Estimates from a network trained on simulations for materials that may not exist (not calculations):

crystal; space group; method; surface energy per unit area [J m-2]
Sc₄Mg₃Bi(1 1 0) slab; C2/m; ML-r²SCAN; 0.97
Zn(NH₂)F(1 0 0) slab; I4mm; ML-r²SCAN; 0.30
CaPd₂Sn(112̄4) slab; P6₃/mmc; ML-r²SCAN; 0.98
TiCrB₃(0 0 1) slab; Cmcm; ML-r²SCAN; 3.53